P-4m2 Si3Ge(112) [diamond structure (110)] on Pmc21 ScAlN2(110) [wurtzite (10-10)] | ML-r²SCAN+rVV10 with HSE06 band edges | hole barrier from Si3Ge into ScAlN2: 2.5 eV
triclinic Y2Zr3Se2S3 (space group P1) | ML-r²SCAN+rVV10 | K0: 107 GPa
(111)-oriented monoclinic LiYI4 surface (space group P2/m) | ML-r²SCAN+D4 | VBM depth below vacuum: 6.5 eV
hexagonal Nb (columbium) (space group P63/mmc), sulfur dissolved at low concentration | ML-DFT-r2SCAN | E_sol relative to the pure solute element: -0.9 eV
cubic SrPtTe (space group P213) | ML-DFT-r2SCAN | K0: 61 GPa
(20-21)-oriented hexagonal Ti6GaFe surface (space group P-6m2) | ML-DFT-PBEsol | surface energy: 2.1 J/m²
tetragonal RbCuO (space group I4/mmm) | ML-DFT-r2SCAN | ion-clamped dielectric constant (r²SCAN): 3.6
La2BiO2 (101) (I4/mmm) on top of CaNb2O6 (010) (Pbcn), coincidence cell 2 | ML-r²SCAN+rVV10 with HSE06 band edges (remark: this method failed a lab check) | n-type SBH: 0.7 eV
monolayer Sb2Te3 on Sn(100) | ML-r²SCAN+rVV10 | work of separation without relaxation: 0.4 J/m²
BaMoO3 (100) (Pm-3m) on top of Ca2SiO4 (010) (Pnma) | ML-r²SCAN+rVV10 with HSE06 band edges (remark: this method failed a lab check) | n-type SBH: 1.9 eV
monoclinic Ga3Hg3SbAs2S12 (space group C2), temperature: 300 | ML-r²SCAN+rVV10 | isotopically pure average lattice thermal conductivity at 300 K (r2SCAN, BTE): 0.6 W m-1 K-1
monoclinic La2O3 (lanthanum sesquioxide) (space group C2/m), zirconium incorporated on the lanthanum sublattice | ML-DFT-HSE06 (remark: further charges may be stable) | (0/+1) defect level above the top of the valence band: 4.7 eV
tetragonal ZnScO2 (space group P-4m2) | ML-r²SCAN, from the Fermi surface | ⟨ωp⟩: 4.0 eV
Sc (space group P63/mmc), dilute Ti solute | ML-DFT-r2SCAN | E_sol relative to the pure solute element: 0.5 eV
tetragonal MgRh2IrB (space group P4/mmm) | ML-DFT-r2SCAN | intraband plasma frequency: 4.4 eV
Hf20.7Zr6.7Ge6O66.7 glass | ML-r²SCAN+rVV10 (remark: a learned potential made the glass) | density ρ: 7.8 g/cm³
Zn0.1875Cd0.8125Se/GaAs interface on a (001) InP substrate | ML-HSE06 + spin-orbit coupling (remark: this method failed a lab check) | electron barrier from Zn0.1875Cd0.8125Se into GaAs: 0.2 eV
(210)-oriented triclinic C11H9N5O6 surface (space group P-1) | ML-r²SCAN+rVV10 | VBM depth below vacuum: 6.2 eV
Cd4Te3S (space group Pmn21), Te vacancy | ML-DFT-HSE06 (remark: further charges may be stable) | (-1/0) defect level above the top of the valence band: 1.6 eV
rhombohedral SrSnS2 (space group R-3m) | ML-HSE06 with spin-orbit coupling where it matters | CBM effective mass: 0.3 m_e
tetragonal Mg3PtSi4P8 (space group P-4) | ML-DFT-HSE06 | estimated band gap: 0.8 eV
monolayer arsenene contacted by Pb (111) | ML-r²SCAN+rVV10 | work of separation without relaxation: 0.4 J/m²
(101)-oriented orthorhombic Li6LaSb3 surface (space group Immm) | ML-DFT-r2SCAN | VBM depth below vacuum: 3.4 eV
monolayer ZrNCl contacted by VN (100) | ML-r²SCAN+rVV10 with HSE06 band edges (remark: this method failed a lab check) | n-type SBH: 0.1 eV